Estimates, from a fitted model

ML-estimated E_g [eV]
CsY(TeS3)2 | 1.94
EuKSiO4 | 3.36
SrHfSe3 | 1.51
Bi2S2.48Te0.52 | 0.42
indium gallium nitride In0.09Ga0.91N | 2.94
aluminum copper selenide Al1.85Cu0.14Se2.86 | 2.72
MnSnSbO6 | 1.97
Ru0.75Ir0.25Se2 | 0.75
La5As2Cl3O9 | 4.29
BaYb2P4O14 | 3.99
barium zirconium lanthanum oxide BaZr3La2O10 | 4.89
Cu5I3NO18 | 2.31
Ga0.1In0.9As0.56P0.44 | 0.91
tetragonal ordered In0.5Ga0.5NiO2 (space group I-4, no. 82) | 1.41
AgHgAsS2.7Se0.3 | 1.86
cesium gallium molybdenum arsenide Cs3GaMoAs4 | 1.08